Approximate values from a learned model for known or invented materials:

With ML-DFT (r2SCAN), we obtain for BaCa4Mg in P4/mmm an E$_{form}$ of 0.0 eV/atom. With ML-DFT (r2SCAN), we obtain for cubic La$_{4}$Be$_{3}$Al$_{12}$RuPt in Im$\bar{3}$m, no. 229 an E$_{form}$ of -0.5 eV/atom. Calculations on Hf2IrAl3 in Ama2 with ML-DFT-PBEsol yield an E$_{form}$ of -0.7 eV/atom. With ML-DFT (r2SCAN), we obtain for hexagonal ScNi$_{6}$P$_{4}$ in P$\bar{6}$m2, no. 187 an E$_{form}$ of -0.7 eV/atom.